amorphous Ta2O5-doped SiO2 (3.6 mol% Ta2O5) / ML-r2SCAN+rVV10 (remark: a learned potential made the glass) / formation energy -2.99 eV per atom
Br1 Ge1 N3 Pr2 (space group #65) / ML-HSE06 (remark: 4f levels left out) / predicted bandgap energy 2.23 eV
Bi1 Ga5 O18 Y6 (space group #36), at 300 K / ML-r2SCAN / lattice thermal conductivity without isotope scattering 3.3 W m⁻¹ K⁻¹
TmPuAsO (space group P4/nmm), (100) surface / ML-r2SCAN / surface energy 1.18 J m⁻²
orthorhombic Hf3AlN(001)/chalcopyrite CaGeN2(001) / ML-r2SCAN+rVV10 with HSE06 band edges (remark: this method failed a lab check) / n-type SBH 1.74 eV
TiB2/CdTe(001) stack / ML-r2SCAN with HSE06 band edges (remark: this method failed a lab check) / n-type SBH 0.38 eV
O3 Sr1 Ti1 (space group #148), (0001)-oriented surface / ML-r2SCAN / surface energy 0.72 J m⁻²
Ga2 Mo1 Nb2 O12 W1 (space group #129) / ML-r2SCAN / hole effective mass mp* 4.7 m_e
Hg0.1875Zn0.8125Se/In0.6875Al0.3125As0.3125P0.6875 on Zn0.625Cd0.375Se(001) / ML-HSE06+SOC (remark: this method failed a lab check) / VBM of the first layer relative to the second layer -0.21 eV
Ba5Zn3O (space group P4/nmm) / ML-HSE06 / predicted bandgap energy 0.00 eV
Pt1 S4 (space group #14), (100)-oriented surface / ML-RPBE / ΔE_H (RPBE) 0.61 eV
Mg2SnO4 (space group P4122), Cl on O's site / ML-HSE06 (remark: further charges may be stable) / (1+/0) donor level above the valence band 4.47 eV
Ni2P on AlN(000-1) / ML-r2SCAN / interface energy E_int 1.78 J m⁻²
amorphous Fe75Co14W11 / ML-r2SCAN (remark: a learned potential made the glass; the modulus is about 15% above a fully relaxed glass's) / Young's modulus 161 GPa
amorphous Si0.81Ta0.15Y0.04O0.84N0.81 / ML-r2SCAN+rVV10 (remark: a learned potential made the glass) / Young's modulus 145 GPa
F-43m CdSe(110) on P213 FeSi(100), fit 4 / ML-r2SCAN+rVV10 with HSE06 band edges / VBM of the film relative to the substrate -0.52 eV
ordered SrTe0.5Se1.5 (space group #71), neutral Se-site vacancy, Se-rich / ML-r2SCAN+rVV10 / formation enthalpy 1.03 eV
La0.5Bi0.5Al0.5Sc0.5O3–YSc0.5In0.5O3 heterointerface, pseudomorphic on BiAl0.25Sc0.75O3(001) / an ML model of a dielectric-dependent hybrid+SOC (remark: this method failed a lab check) / VBM of the first layer relative to the second layer 0.68 eV
Zr5NpAgCS8 (space group Pn-3), Ag and Np on each other's sites, charge: 0 / ML-r2SCAN / energy cost of swapping two nearby atoms 1.33 eV
Cu2 Hg1 O4 Sn2 (space group #1) / ML-r2SCAN+rVV10 / plasma energy 2.03 eV
Co1 Cu2 Ni2 O7 Y1 (space group #47) / ML-HSE06 / predicted bandgap energy 1.75 eV
Pd15 Rh1 Y4 (space group #123) / ML-r2SCAN / modulus of rigidity 55 GPa
PdCu on O-terminated diamond(111) / ML-r2SCAN with HSE06 band edges (remark: this method failed a lab check) / n-type SBH 3.78 eV
Ba3 In1 O6 Tl1 (space group #167), (10-11)-oriented surface, from the bulk band edges / ML-HSE06 / ionisation energy 5.01 eV